- Mg₃Ag₄Zn₄ in C2/m, #12: ML-DFT (r2SCAN) √⟨v_F²⟩ 11.2 ×10⁵ m/s
- Ba₃ZnSn₃ in C2/m, #12: ML-DFT (r2SCAN) T_Debye 199 K
- AgAu₅Zn₂ in Immm, #71: ML-DFT (r2SCAN) T_lum (film thickness 10 nm) 39.1 %
- Y₄PtMg₁₂ in Im3̄m, #229: ML-DFT (r2SCAN) √⟨v_F²⟩ 3.35 ×10⁵ m/s
- MgCd₂Te₂S in Cmc2₁, #36: ML-r²SCAN+rVV10 Debye temperature from the mean phonon frequency 278 K
- MnRuP2 in Pmn21: ML-DFT (r2SCAN) elastic tensor component C13 93 GPa
- ScYO3 in P63cm: ML-DFT (r2SCAN) F_vib(100 K) 63.8 meV atom⁻¹
- Ta2MoIr in P4/mmm: ML-DFT (r2SCAN) R at λ = 633 nm 59.7 %
- Rb2AgPSe4 in I-4: ML-r²SCAN + SOC energy separation of the spin-split valence bands 3.84 meV
- Sc2Ir2Ga3 in C2/m: ML-DFT (r2SCAN) minimum unscreened plasma energy over polarizations 3.41 eV
- ordered GeSe₀.₈₇₅S₀.₁₂₅ in P1̄, #2, at 300 kelvin: ML-r²SCAN+rVV10 κL along c 1.83 W/m·K
- ScZrLa2 in Cmmm: ML-DFT (r2SCAN) R at λ = 650 nm 65.8 %